In3AlO6 (space group P-1), neutral In vacancy, In-rich
functional: ML-r2SCAN meta-GGA
formation energy E_f: 8.50 eV

Sc4Rh3Ga (space group R-3m), neutral vacant rhodium site (Va_Rh), Rh-rich
functional: ML-r2SCAN meta-GGA
formation energy E_f: 2.10 eV

SiS2 (space group Fdd2), neutral vacant silicon site (Va_Si), Si-rich
functional: ML-r2SCAN+rVV10
formation energy E_f: 3.87 eV

LaAlO3 (space group Pnma), neutral vacant oxygen site (Va_O), O-rich
functional: ML-r2SCAN meta-GGA
formation energy E_f: 6.84 eV

InGaCuS3 (space group R3m), neutral vacant copper site (Va_Cu), Cu-rich
functional: ML-r2SCAN meta-GGA
formation energy E_f: 0.26 eV

Fe3Rh (space group P4/mmm), neutral vacant rhodium site (Va_Rh), Rh-rich
functional: ML-r2SCAN meta-GGA
formation energy E_f: 2.37 eV

AgScV2O7 (space group C2), neutral vacant scandium site (Va_Sc), Sc-rich
functional: ML-r2SCAN meta-GGA
formation energy E_f: 12.37 eV

CaBi2HfO6 (space group R3), neutral vacant oxygen site (Va_O), O-rich
functional: ML-r2SCANh
formation energy E_f: 4.26 eV